# Surrogate-model predictions for possibly hypothetical materials

## bilayer MgISe3
ML-r²SCAN+rVV10 results
remark: this method failed a lab check
work of adhesion (Wad): 0.260 J/m^2